# Machine-learning estimates for real and hypothetical materials (not first-principles results)

ML-r2SCAN+rVV10 with HSE06 band edges predicts that monolayer PtTe2 on Sb(01-12) (remark: this method failed a lab check) has an n-SBH of 0.6 eV.

ML-r2SCAN+rVV10 with HSE06 band edges gives the Ru(0001)/ML WSe2 junction (remark: this method failed a lab check) an n-SBH of 0.8 eV.

ML-r2SCAN+rVV10 with HSE06 band edges predicts that the Ta2Se/ML ZrS2 junction (remark: this method failed a lab check) has an n-SBH of 0.3 eV.

ML-r2SCAN+rVV10 with HSE06 band edges predicts that monolayer GeS on Ti2CCl2 (remark: this method failed a lab check) has an n-SBH of 1.6 eV.

ML-r2SCAN+rVV10 with HSE06 band edges predicts that monolayer WSi2N4 on Sc(10-10) (remark: this method failed a lab check) has an n-SBH of 0.1 eV.

ML-r2SCAN+rVV10 with HSE06 band edges gives monolayer GaTe on RuO2(110) (remark: this method failed a lab check) an n-SBH of 1.4 eV.

ML-r2SCAN+rVV10 with HSE06 band edges predicts that monolayer MoSe2 on IrTe2 (remark: this method failed a lab check) has an n-SBH of 1.0 eV.

ML-r2SCAN+rVV10 with HSE06 band edges predicts that monolayer ZrS3 on Ru(0001) (remark: this method failed a lab check) has an n-SBH of 0.2 eV.